Output of a DFT surrogate for real and hypothetical materials:

Calculations on interstitial H in Li3SiTe3 [P-31m] (in the growth that favours it most) with ML-r²SCAN with HSE06 band edges (remark: further charges may be stable) yield a formation energy in the +1 charge state with the Fermi level at the valence band maximum of 0.67 eV.
With ML-r2SCAN meta-GGA, we obtain for the (10-10) surface of HfTa4Nb [P-3m1] an isotropic surface stress f (tensile positive) of 2.16 N/m.